# Estimates from a network trained on simulations for possibly hypothetical materials

Calculations on non-crystalline Sb0.32Se0.68 with an ML model of a learned potential yield a density of 5.2 g/cm³.
With an ML model of a learned potential, we obtain for non-crystalline Ge0.39As0.07Se0.54 a density of 4.5 g/cm³.
With an ML model of a learned potential, we obtain for non-crystalline Si0.53Al0.43Ti0.04O1.78 a density of 2.4 g/cm³.
Calculations on non-crystalline Sb0.17Te0.47S0.36 with an ML model of a learned potential yield a density of 4.9 g/cm³.
With an ML model of a learned potential, we obtain for amorphous Sc30Al27Si23Sr20 oxide a density of 3.4 g/cm³.
With an ML model of a learned potential, we obtain for non-crystalline As0.16Sb0.15Te0.36Se0.33 a density of 5.2 g/cm³.
With an ML model of a learned potential, we obtain for non-crystalline Al0.1Sb0.02Te0.74S0.14 a density of 5.2 g/cm³.
Calculations on amorphous Te85Al10Mg5 oxide with an ML model of a learned potential yield a density of 4.5 g/cm³.
With an ML model of a learned potential, we obtain for non-crystalline Ga0.19Sb0.1Te0.48Se0.23 a density of 5.4 g/cm³.
Calculations on non-crystalline Ga0.1Ge0.3Te0.18S0.42 with an ML model of a learned potential yield a density of 3.9 g/cm³.
Calculations on non-crystalline magnesium silicon oxynitride (Si/(Mg+Si) = 0.41, N/(N+O) = 0.23) with an ML model of a learned potential yield a density of 2.8 g/cm³.
Calculations on amorphous Sr58Si25Y17 oxide with an ML model of a learned potential yield a density of 4.2 g/cm³.
With an ML model of a learned potential, we obtain for non-crystalline Ga0.06As0.25Se0.69 a density of 4.3 g/cm³.
Calculations on non-crystalline Ga0.05Si0.14Se0.81 with an ML model of a learned potential yield a density of 3.7 g/cm³.
With an ML model of a learned potential, we obtain for non-crystalline Al0.84Si0.12Y0.04O1.56 a density of 3.0 g/cm³.
With an ML model of a learned potential, we obtain for non-crystalline Ge0.15As0.06Te0.08S0.71 a density of 2.7 g/cm³.
Calculations on non-crystalline silicon scandium aluminum lanthanum oxynitride (Sc/(Si+Sc+Al+La) = 0.15, Al/(Si+Sc+Al+La) = 0.15, La/(Si+Sc+Al+La) = 0.1, N/(N+O) = 0.31) with an ML model of a learned potential yield a density of 3.3 g/cm³.
Calculations on non-crystalline Ge0.25Te0.23S0.52 with an ML model of a learned potential yield a density of 3.4 g/cm³.
Calculations on non-crystalline Si0.5La0.39Sr0.11O1.7 with an ML model of a learned potential yield a density of 4.3 g/cm³.
Calculations on non-crystalline As0.48Sb0.11S0.41 with an ML model of a learned potential yield a density of 3.7 g/cm³.
With an ML model of a learned potential, we obtain for non-crystalline Al0.57Si0.35La0.08O1.68 a density of 3.0 g/cm³.
With an ML model of a learned potential, we obtain for amorphous Sr61Sc35Ta4 oxide a density of 4.3 g/cm³.
With an ML model of a learned potential, we obtain for non-crystalline titanium silicon oxynitride (Si/(Ti+Si) = 0.32, N/(N+O) = 0.05) a density of 3.5 g/cm³.
With an ML model of a learned potential, we obtain for amorphous Y47Si44La9 oxynitride with 23% N a density of 4.4 g/cm³.
With an ML model of a learned potential, we obtain for non-crystalline As0.25Sb0.13Se0.62 a density of 4.6 g/cm³.
Calculations on non-crystalline Ge0.16Si0.11Se0.51S0.22 with an ML model of a learned potential yield a density of 3.1 g/cm³.
With an ML model of a learned potential, we obtain for amorphous Si68Al21Sc11 oxide a density of 2.4 g/cm³.
With an ML model of a learned potential, we obtain for non-crystalline silicon yttrium aluminum titanium oxynitride (Y/(Si+Y+Al+Ti) = 0.37, Al/(Si+Y+Al+Ti) = 0.18, Ti/(Si+Y+Al+Ti) = 0.07, N/(N+O) = 0.16) a density of 3.8 g/cm³.
Calculations on amorphous Sb20Si20Te60 with an ML model of a learned potential yield a density of 5.0 g/cm³.
Calculations on non-crystalline Si0.65Ta0.31Al0.04O2.14 with an ML model of a learned potential yield a density of 3.7 g/cm³.
With an ML model of a learned potential, we obtain for non-crystalline Sr0.43Si0.36Sc0.21O1.47 a density of 3.7 g/cm³.
Calculations on non-crystalline Ge0.13Si0.23Te0.38Se0.26 with an ML model of a learned potential yield a density of 4.1 g/cm³.